1. C₆H₈ClN₃O₅ (P1̄): ML-r²SCAN+rVV10 E_f -0.26 eV atom⁻¹
2. Nd₂PdIr₂O₁₄Se₂ (P1̄): ML-DFT (r2SCAN) E_f -1.49 eV atom⁻¹
3. Ag₄Cu₂CrF₁₆ (Cmm2): ML-DFT (r2SCAN) E_f -1.77 eV atom⁻¹
4. BiZnPTe (P3m1): ML-r²SCAN+rVV10 E_f -0.19 eV atom⁻¹